According to ML-r2SCAN+U, MgFe2SnO6 (R3) (remark: without LO-TO splitting) has an ω_max(Γ) of 663 cm⁻¹. At the ML-r2SCAN+rVV10 level, the (010) face of Rb2AgVS4 (Fddd) shows an ionization potential (IP) of 4.93 eV. At the ML-HSE06+SOC level, the junction between In0.6875Al0.3125As0.6875Sb0.3125 and InxAl1−xAs (x = 0.9375) on InAs(001) (remark: this method failed a lab check) shows an E_v(In0.6875Al0.3125As0.6875Sb0.3125) - E_v(In0.9375Al0.0625As) of 0.18 eV. At the ML-DFT-r2SCAN level, the (10-10) face of Pt3Ir (P6_3/mmc) shows a work function φ of 5.58 eV.